Surrogate-model predictions

| compound | method | remark | work of interfacial separation [J m-2] |
|---|---|---|---|
| K2Pt(110) covered by MgAg(100) | estimated r²SCAN+rVV10 | this method failed a lab check: work of separation | 1.3 |